Approximate values from a learned model for materials that may not exist (not first-principles results).

* cubic CuAlCr4S8 in No. 216: ML-r2SCAN+rVV10 hole mass 2.93 m_e
* Y2GaN3 in C2/c: ML-r2SCAN, without spin-orbit coupling, averaged at 300 K, over all directions mean hole mass 0.95 mₑ
* triclinic K2Cd(H2P2O7)2·2H2O in No. 2: ML-r2SCAN+U+rVV10 hole mass 16.1 m_e
* FrZnI3 in P63/mmc: ML-r2SCAN+rVV10 hole mass 1.15 m_e
* monoclinic TaInH10C12O8 in No. 11: ML-DFT-r2SCAN hole mass 4.4 m_e
* Ga7AlAs8 in F-43m: ML-DFT-r2SCAN hole mass 0.40 m_e
* rhombohedral PbZnO3 in No. 148: ML-DFT-r2SCAN hole mass 2.70 m_e
* TlFeCl4 in P21/m: ML-r2SCAN+rVV10, without spin-orbit coupling, averaged at 300 K, over all directions mean hole mass 3.5 mₑ